## LaAgSb (space group P63/mmc)
ML-r2SCAN+rVV10 results
vibrational Helmholtz energy A_vib at 600 K: -228 meV per atom

## YFeC (space group P3m1)
ML-r²SCAN results
unscreened plasma energy of the conduction electrons: 2.1 eV

## SRhGa6 (space group P4/mmm, #123)
ML-r²SCAN results
single-crystal elastic constant C12: 62 GPa

## Zn2VN3 (space group Cmc21, #36)
ML-r2SCAN shifted to the HSE06 gap results
n_∞: 2.8

## Ge6H20CuZnO16 (space group P-1)
ML-r2SCAN+U+rVV10 results
E-modulus: 31 GPa

## ordered YSb0.75As0.25 (space group Cmmm, #65)
ML-r2SCAN+rVV10 results
Debye velocity: 3.0 km s⁻¹

## Zn2InPS2 (space group Pca21)
ML-r2SCAN+rVV10 and PBEsol+U results
max. shear d coefficient: 4 pC/N

## SnAs2O6 (space group P-31m, #162)
ML-r²SCAN results
predicted direct band gap with SOC: 2.6 eV

## film of NbNi3 on AlN(000-1)
ML-r2SCAN with HSE06 band edges results
remark: this method failed a lab check
hole barrier height: 3.1 eV

## Sc2CuAl (space group Pmn21, #31)
ML-r²SCAN results
minimum principal-axis bare plasma energy ħω_p,min: 2.3 eV

## La6RhNi (space group P-31c, #163)
ML-r²SCAN results
R(633 nm): 63 %

## Rb2ZrCl6 (space group Fm-3m, #225), neutral chlorine vacancy defect
ML-r2SCAN+rVV10 results
change in net spin moment caused by a single vacancy: 1.02 Bohr magnetons